# Learned estimates of DFT results

formula, symmetry, theory, elastic constant (C66) [GPa]
Na2Ti4O9 (sodium tetratitanate), C2/m, ML-r²SCAN, 37
LaGaSb2, C2221, ML-r2SCAN+rVV10, 40